Machine-learning estimates, not calculations

hexagonal LaGa₂(0001) on top of orthorhombic AlTaO₄(010) / ML-estimated r2SCAN+rVV10 (remark: this method failed a lab check: work of separation) / ideal work of separation (W_sep): 1.65 J/m^2
In(101) on WSi2(110) (molybdenum disilicide structure) / ML-estimated r2SCAN+rVV10 (remark: this method has passed no lab check, and failed one on pairs that react) / separation work: 1.79 J/m^2
orthorhombic Nb₅B₆(010) on top of cubic Mg₂Ge(111) / ML-estimated r2SCAN+rVV10 (remark: this method failed a lab check: work of separation) / ideal work of separation (W_sep): 2.3 J/m^2
Fd-3m HfW2(111) on I4/mmm Y2BiO2(001) / ML-estimated r2SCAN+rVV10 / ideal work of separation (W_sep): 3.2 J/m^2